K6Y3Ta2Se9S2 (space group No. 115) by ML-r²SCAN+rVV10 -> ratio of bulk to shear moduli (K/G) 1.98
La2TeO6 (space group P21/c), at 300 K by ML-r²SCAN -> lattice thermal conductivity κ_L for 100 nm grains 2.11 W/m·K